Properties predicted by machine learning for real and hypothetical materials (not first-principles results)

- Y6Zn2S3 (space group R32): ML-DFT-r2SCAN estimated band gap 0.00 eV